Machine-learning estimates, not calculations

hexagonal YSi₂(101̄0) on top of cubic Rh(110); estimated r2SCAN+rVV10; interfacial work of separation: 4.94 J/m²
tetragonal Hf₃Si₂(110) on top of InSe(0001) (P6₃/mmc); estimated r2SCAN+rVV10 (remark: this method failed a lab check: work of separation); interfacial work of separation: 2.43 J/m²
orthorhombic NiSi(011) on top of hexagonal TiSe(101̄0); estimated r2SCAN+rVV10; interfacial work of separation: 1.2 J/m²
hexagonal Zr₅Al₃C(101̄0) on top of tetragonal In(101); estimated r2SCAN+rVV10; interfacial work of separation: 2.17 J/m²
trigonal Ti₂O(011̄1) on top of cubic Pd(111); estimated r2SCAN+rVV10; interfacial work of separation: 4.52 J/m²
cubic Cs(110) on top of trigonal Ti₃O(0001); estimated r2SCAN+rVV10; interfacial work of separation: 0.92 J/m²
TaN-terminated Ta₂N(101̄1) (ε-Fe2N structure) with a Ru(0001) overlayer; estimated r2SCAN+rVV10 (remark: this method has passed no lab check, and failed one on pairs that react); interfacial work of separation: 3.67 J/m²
orthorhombic NiFe₂O₄(100) [spinel (110)] on top of cubic CdSe(110); estimated r2SCAN+rVV10; interfacial work of separation: 1.22 J/m²